Predictions of a model fitted to DFT for materials that may not exist (not calculations).

ML-r2SCAN run on Ti4BaAl4 (I4/m), (121) surface finished: surface energy = 1.25 J/m^2
ML-r2SCAN run on Ag3ZrTe4 (P-43m), (100) surface finished: vacuum work function = 4.98 eV
ML-HSE06 run on NbLuO₄ (I4₁/a), Fe at the Nb position (remark: further charges may be stable) finished: E(+/0) - E_VBM = 0.71 eV
ML-r2SCAN+rVV10 run on Sc₂SrSe₄ (Pnma) finished: predicted energy gap = 1.30 eV
ML-HSE06 run on NiTlIO₆ (P312) finished: predicted energy gap = 1.02 eV
ML-r2SCAN run on body-centered cubic Mo, dilute Ru impurity finished: heat of solution ΔH_sol from the pure element = 0.60 eV
an ML model of a learned potential run on a-Ge₀.₀₅Si₀.₂₅Se₀.₇ finished: mass density = 3.20 g/cm³
ML-r2SCAN run on La₂B₈O₁₅ (P2/c), (111) face finished: surface energy = 0.91 J/m^2
ML-r2SCAN+rVV10 run on a-Ta₀.₄₆Si₀.₃₈Mg₀.₁₆O₂.₀₇ (remark: a learned potential made the glass) finished: formation energy = -3.00 eV/atom
ML-r2SCAN run on ZnNb₃ (Pm3̄n), pair of Zn_Nb and Nb_Zn antisite defects, charge: 0 finished: antisite pair formation energy (nearby sites) = 0.30 eV
ML-r2SCAN+rVV10 run on Ir (111)/α-MoB-structured MoB (112) stack (remark: this method failed a lab check) finished: ideal work of separation = 4.84 J/m^2